ML estimates for possibly hypothetical materials (not simulated directly)

According to ML-r²SCAN, LiGaSiO₄ in Pna2₁ has a maximum piezoelectric coupling k² for the thickness mode of 4.78 %.
At the ML-r²SCAN level, MgGa₄P₄Se in R3m shows a maximum piezoelectric coupling k² for the thickness mode of 0.16 %.
According to ML-r²SCAN+rVV10 and r²SCAN, Ca₂BaP₂ in Cmc2₁ has a maximum piezoelectric coupling k² for the thickness mode of 1.03 %.
At the ML-r²SCAN level, wurtz-stannite Ag₂CdSiS₄ shows a maximum piezoelectric coupling k² for the thickness mode of 2.04 %.
According to ML-r²SCAN, Ca₄Ga₆O₁₃ in I4̄3m has a maximum piezoelectric coupling k² for the thickness mode of 1.15 %.
At the ML-r²SCAN level, BaAu2F8 in I422 shows a maximum piezoelectric coupling k² for the thickness mode of 0.06 %.
According to ML-r²SCAN, TiRuAl₂ in F4̄3m has a maximum piezoelectric coupling k² for the thickness mode of 0.14 %.
According to ML-r²SCAN and HSE06, Er₃Ru₅O₁₂ in I2₁2₁2₁ has a maximum piezoelectric coupling k² for the thickness mode of 0.08 %.
According to ML-r²SCAN+rVV10 and r²SCAN, B₂₄SbAs₂₃ in P31m has a maximum piezoelectric coupling k² for the thickness mode of 0.34 %.
At the ML-r²SCAN level, AgSi₂P₃ in Cc shows a maximum piezoelectric coupling k² for the thickness mode of 0.27 %.
At the ML-r²SCAN and HSE06 level, Na₃Eu(CO₃)₃ in Ama2 shows a maximum piezoelectric coupling k² for the thickness mode of 0.95 %.
At the ML-r²SCAN level, CaZnO₂ in P3₁21 shows a maximum piezoelectric coupling k² for the thickness mode of 9.18 %.
At the ML-r²SCAN level, Cu₂Sn₂TeS₃ in C2 shows a maximum piezoelectric coupling k² for the thickness mode of 0.67 %.
According to ML-r²SCAN+U and HSE06, Ra₃FeSbO₇ in I4mm has a maximum piezoelectric coupling k² for the thickness mode of 6.86 %.
At the ML-r²SCAN+rVV10 and r²SCAN level, Ag₂CdGeTe₃Si in Cm shows a maximum piezoelectric coupling k² for the thickness mode of 0.33 %.
At the ML-r²SCAN+rVV10 and r²SCAN level, Tl₂Ga₂Te₃S in C2 shows a maximum piezoelectric coupling k² for the thickness mode of 2.86 %.
According to ML-r²SCAN+rVV10 and r²SCAN, Ba₃CrSi₂P₈ in Fdd2 has a maximum piezoelectric coupling k² for the thickness mode of 0.98 %.
According to ML-r²SCAN, CdMnTeO6 in P312 has a maximum piezoelectric coupling k² for the thickness mode of 0.21 %.
According to ML-r²SCAN+U and HSE06, Ca₃FeSbO₇ in I4mm has a maximum piezoelectric coupling k² for the thickness mode of 12.97 %.
According to ML-r²SCAN+U and HSE06, Li₂TaVIn₇O₁₀ in Cc has a maximum piezoelectric coupling k² for the thickness mode of 1.05 %.
According to ML-r²SCAN, Ag₂GeSiS₄ in Pmn2₁ has a maximum piezoelectric coupling k² for the thickness mode of 2.01 %.
According to ML-r²SCAN, CaAu₂I₈ in I422 has a maximum piezoelectric coupling k² for the thickness mode of 0.02 %.
At the ML-r²SCAN level, Ca2InAlO5 in Ima2 shows a maximum piezoelectric coupling k² for the thickness mode of 1.93 %.
At the ML-r²SCAN+rVV10 and r²SCAN level, ThTeS₂ in P1 shows a maximum piezoelectric coupling k² for the thickness mode of 3.51 %.
According to ML-r²SCAN+rVV10 and r²SCAN, BiCu₂SbS₄ in Cm has a maximum piezoelectric coupling k² for the thickness mode of 11.51 %.
At the ML-r²SCAN level, BaSiTeO₆ in P312 shows a maximum piezoelectric coupling k² for the thickness mode of 0.21 %.
At the ML-r²SCAN+rVV10 and r²SCAN level, Ca3P4 in Fdd2 shows a maximum piezoelectric coupling k² for the thickness mode of 0.34 %.
At the ML-r²SCAN level, ZnW₂O₇ in P2₁ shows a maximum piezoelectric coupling k² for the thickness mode of 16.26 %.
According to ML-r²SCAN+rVV10 and HSE06, KCePS₄ in P1 has a maximum piezoelectric coupling k² for the thickness mode of 8.12 %.
According to ML-r²SCAN+rVV10 and r²SCAN, BeSiAs₂ in Pna2₁ has a maximum piezoelectric coupling k² for the thickness mode of 0.22 %.
At the ML-r²SCAN level, CaB₂PdO₆ in R3 shows a maximum piezoelectric coupling k² for the thickness mode of 1.23 %.
At the ML-r²SCAN+rVV10 and r²SCAN level, Y₂Bi₄O₉ in P2₁2₁2₁ shows a maximum piezoelectric coupling k² for the thickness mode of 0.37 %.